According to ML-r²SCAN+rVV10, Sr4HfP4 in P-43n (at 300 K) has an isotopically pure κph of 2.7 W m⁻¹ K⁻¹.

At the ML-r²SCAN+rVV10 level, TaLiNa2I6 in R3 shows an electron effective mass of 4 m₀.

At the ML-r²SCAN+rVV10 level, the Rh(111)/α-In2Se3 monolayer (octahedral In down) contact shows a work of adhesion W_adh for rigid separation of 1.8 J/m².

According to ML-r2SCAN meta-GGA, a ScRh contact to 6H-SiC(000-1) has an interfacial energy per unit area (γ_int) of 1.7 J/m².

At the ML-RPBE level, ZnPtNi2 (0001) in R3m shows an adsorption energy of CO calculated with the RPBE functional of -1.0 eV.

At the ML-HSE06+D3 level, MgRbF3 in Pnma shows an estimated band gap of 9.4 eV.

At the ML-HSE06 hybrid DFT level, titanium incorporated on the tantalum sublattice in TaCsB2O6 in Pmn21 (remark: further charges may be stable) shows an ε(0/-) − Ev of 1.3 eV.

According to ML-r²SCAN+rVV10, amorphous 54HfO2–15.3P2O5–23.3SiO2–7.4Al2O3 (mol%) (remark: a learned potential made the glass) has an elastic modulus of 88 GPa.

At the ML-r²SCAN+rVV10 with HSE06 band edges level, the Re(0001)/BiOCl monolayer contact (remark: this method failed a lab check) shows an electron barrier height of -0.3 eV.

At the ML-r²SCAN+U level, YV7Cu8F32 in P4/m shows a plasma energy of 0.3 eV.

At the ML-HSE06 hybrid DFT level, Sn2Pd8Se in C2/m shows an estimated band gap of 0.0 eV.

At the ML-r²SCAN+rVV10 level, ZrB2(10-11) [P6/mmm]/CdSe(110) [F-43m] (remark: this method failed a lab check) shows a work of separation per unit area of 1.4 J/m².